The following values are all machine-learning estimates of the named functional's results, rather than calculations or measurements. Some random noise has been added.

For the Ta_i defect and a substitutional Te atom on neighbouring sites in Si, the pair binding energy (energy of the isolated neutral defects minus that of the neutral pair) expected from ML-HSE06 is 0.4 eV.
Applied to silicon containing substitutional Be and a vacant lattice site as nearest neighbours, ML-HSE06 gives the binding energy (neutral pair relative to its separate neutral parts, positive if bound) as about 1.5 eV.
The ML-HSE06 value of the defect-defect binding energy for the nearest-neighbour configuration of interstitial Ta and substitutional Ru on the Ge site in Ge (Fd-3m) (remark: all defects neutral) is about 2.4 eV.
For the binding energy (energy released when two neutral defects form a neutral pair) for substitutional Pd on the Ge site in the first coordination shell of one H atom in an interstitial position in Ge, the ML-HSE06 value is about 1.6 eV.
Question: For the PAs3V cluster in silicon, what is the total complex binding energy (summed formation energies of the neutral constituents minus that of the neutral cluster) in ML-HSE06? Answer: 7.09 eV.
